Estimated by a model fitted to DFT

monoclinic zirconium oxide, F replacing O paired with interstitial O by estimated HSE06 → E_b (energy cost of separating the pair) for F_O^{•} + O_i^{•} ⇌ (F_O-O_i)^{••} -0.15 eV
sapphire (aluminium oxide), C at an interstitial site paired with Co at an interstitial site by ML-predicted HSE06 (remark: shallow levels aren't counted) → (−2/−3) triple acceptor level above the valence band 7.64 eV
A-type lanthanum(III) oxide, Fe replacing La paired with Fe at an interstitial site by surrogate HSE06 (remark: shallow levels aren't counted) → (+2/+1) double donor level above the valence band 2.26 eV
diamond cubic Si in Fd-3m, Sb on Si's site next to interstitial Co by surrogate HSE06 → E_b (energy cost of separating the pair) for Sb_Si^{•} + Co_i^{×} + e⁻ ⇌ (Sb_Si-Co_i)^{×} 0.06 eV
alpha-stannous oxide, Ba replacing Sn paired with Sb replacing Sn by ML-HSE06 → E_b (energy cost of separating the pair) for Ba_Sn^{×} + Sb_Sn^{•} ⇌ (Ba_Sn-Sb_Sn)^{•} 0.04 eV
wurtzite GaN in P63mc, C on Ga's site next to F on N's site by estimated HSE06 → E_b (energy cost of separating the pair) for E_F at the VBM 0.52 eV
beta-Ga2O3 in C2/m, vacancy of Ga next to interstitial C by ML-predicted HSE06 → E_b (energy cost of separating the pair) for Va_Ga′ + C_i^{••} ⇌ (Va_Ga-C_i)^{•} 4.18 eV
Si3N4 in P63/m, B migration by the interstitial mechanism, β-phase, charge 0 by surrogate r2SCAN → migration barrier 1.09 eV
tungstenite (tungsten disulphide) in P6_3/mmc, C replacing S paired with Se replacing S by ML-HSE06 → E_b (energy cost of separating the pair) for C_S′ + Se_S^{×} ⇌ (C_S-Se_S)′ 0.03 eV
hexagonal MoS2 (molybdenum(IV) sulfide) in P6_3/mmc, Ta_i migration, bulk 2H, q=0 by estimated HSE06 → migration barrier 1.51 eV
rhombohedral lanthanum aluminum oxide in R-3c, C replacing La paired with Y replacing La by ML-estimated HSE06 → E_b (energy cost of separating the pair) for C_La′′′′ + Y_La^{×} ⇌ (C_La-Y_La)′′′′ 0.27 eV
Cu2O in Pn-3m, Ca on Cu's site next to interstitial F by ML-predicted HSE06 → E_b (energy cost of separating the pair) for Ca_Cu^{•} + F_i′ ⇌ (Ca_Cu-F_i)^{×} 1.2 eV